Surrogate-model predictions for known or invented materials (not first-principles results):

- Mg₂CdGa₂Ag₂Te₈ [Cm]: ML-DFT-r2SCAN isotope-pure κph at room temperature, averaged over directions (BTE, r2SCAN) 1.40 W m⁻¹ K⁻¹
- Zn₂GaO₄ (zinc gallium oxide) [Imma], (141) slab: ML-DFT-r2SCAN γ_surf 1.08 J/m^2
- P-3m1 Sm2O2S(0001) on R-3m MgAl2Se4(0001), fit 2: ML-r2SCAN+rVV10 (remark: this method failed a lab check) ideal work of separation 0.29 J/m^2
- (SF₃)(GaF₄) [Pnma]: ML-r2SCAN+rVV10 electron band mass 3.0 m_0
- Cu3Au(111) on LaInO3(001) (orthorhombic perovskite structure): ML-r2SCAN+rVV10 with HSE06 band edges n-type Schottky barrier height 1.77 eV
- BeInSbTe(010) surface [Pca2₁]: ML-DFT-r2SCAN γ_surf 0.30 J/m^2
- Mg4MnO5 [C2/m], (201) surface: ML-r2SCAN+U γ_surf 1.26 J/m^2
- La₂NiSnO₆ (lanthanum nickel tin oxide) [P1]: ML-r2SCAN+U, with HSE06's ε∞ static dielectric constant ε0 20.6
- Ca₂Sn₃O₈ (calcium tin oxide) [R-3m]: ML-DFT-r2SCAN static dielectric constant ε0 9.0
- Sr₂YAlO (strontium yttrium aluminum oxide) [P4/mmm]: ML-DFT-r2SCAN free-carrier plasma frequency 0.96 eV
- Cd₀.₄₃₇₅Mg₀.₅₆₂₅S₀.₄₃₇₅Se₀.₅₆₂₅/Al₀.₁₈₇₅In₀.₈₁₂₅P heterojunction grown on InP(110): ML-HSE06 + spin-orbit coupling (remark: this method failed a lab check) barrier height for electrons going from the first layer to the second layer -0.04 eV
- Be₂GeSiAs₄ [I-4], Ni substitutional on Ge: ML-r2SCAN with HSE06 band edges (remark: further charges may be stable) transition level ε(0/−1) measured from the VBM 0.42 eV